Rough figures, taken from calculations and perturbed at random

## boron nitride (F-43m), V(N)–C(B)
approximate HSE06 hybrid DFT results
remark: C_B–v_N(-2) can rearrange into a lower defect; the host may rearrange around C_B–v_N(-2); C_B–v_N can rearrange into a lower defect; v_N can rearrange into a lower defect
binding energy of the complex for C(B)^{-1} + V(N)^{-1} ⇌ (C(B)-V(N))^{-2} (positive if bound): 3.62 eV

## monoclinic HfO2 (P21/c), Si on Hf's site next to interstitial F
approximate HSE06 hybrid DFT results
remark: Si_Hf–F_i can rearrange into a lower defect; F_i can rearrange into a lower defect
binding energy of the complex for Si(Hf)^{0} + F(i)^{-1} ⇌ (Si(Hf)-F(i))^{-1} (positive if bound): 0.67 eV

## alpha-alumina (R-3c), O(i)–La(Al)
approximate HSE06 hybrid DFT results
binding energy of the complex for Fermi level at the conduction band minimum (positive if bound): 0.37 eV

## monoclinic ZrO2 (P21/c), N on O's site next to N on O's site
approximate HSE06 hybrid DFT results
binding energy of the complex for N(O)^{+2} + N(O)^{+2} ⇌ (N(O)-N(O))^{+4} (positive if bound): 3.97 eV